Neural-network predictions (not calculations).

(110) tetragonal Pd2 Y1 surface (space group #139) by ML-RPBE => adsorption energy of OH by RPBE -1.02 eV
(112) tetragonal Ni1 Rh3 surface (space group #139) by ML-r2SCAN => adsorption energy of CO by r2SCAN -2.20 eV
(10-10) hexagonal O5 Si1 Sn3 surface (space group #174) by an ML model of the study of adsorption in HSE06+D4 (starting from r2SCAN's structures) => adsorption energy of CO by HSE06+D4 -0.25 eV
(112) orthorhombic Au6 In1 Sc1 surface (space group #25) by ML-RPBE => adsorption energy of H by RPBE 0.14 eV
(0001) rhombohedral Ni8 Sr1 Ta3 surface (space group #160) by ML-RPBE => adsorption energy of OH by RPBE -1.25 eV
(30-31) hexagonal S1 Se3 Ti3 surface (space group #176) by ML-RPBE => adsorption energy of S by RPBE -1.32 eV
(112) tetragonal As1 Ca1 Pt3 surface (space group #129) by ML-RPBE => adsorption energy of C by RPBE 2.30 eV
(111) cubic Ac2 Ga1 Hg1 surface (space group #225) by ML-RPBE => adsorption energy of CO by RPBE -0.94 eV
Hf2TaC (space group P63/mmc), (10-10) surface by an ML model of the study of adsorption in HSE06+D4 (starting from r2SCAN's structures) => adsorption energy of O by HSE06+D4 -3.48 eV
(112) tetragonal Cu4 Ge2 Pt1 surface (space group #140) by ML-RPBE => adsorption energy of CO by RPBE -0.98 eV
(0001) rhombohedral Cd15 Mg2 Sc1 Sr1 surface (space group #166) by ML-RPBE => adsorption energy of OH by RPBE -0.95 eV
(211) tetragonal In1 La2 Rh2 surface (space group #127) by an ML model of the study of adsorption in HSE06+D4 (starting from r2SCAN's structures) => adsorption energy of H by HSE06+D4 -0.69 eV